Estimated by a model fitted to DFT

- tetragonal Cr5B3(112) on top of tetragonal CrO2(110): ML-estimated r2SCAN+rVV10 work of separation 3.39 J m-2
- cubic Rb2S(110) on top of cubic PbTiO3(110): ML-estimated r2SCAN+rVV10 work of separation 0.93 J m-2